# Learned estimates of DFT results for possibly hypothetical materials

- Sc2HfS5 [Pnma]: ML-r2SCAN shifted to the HSE06 gap long-wavelength birefringence 0.078
- Nb4Ti4Sr3O21 [C2/c]: ML-r2SCAN shifted to the HSE06 gap long-wavelength birefringence 0.070
- BiSc2K3O6 [Cmcm]: ML-r2SCAN shifted to the HSE06 gap long-wavelength birefringence 0.088
- CuNa2KBr4 [Cmcm]: ML-r2SCAN+rVV10 shifted to the HSE06 gap long-wavelength birefringence 0.0187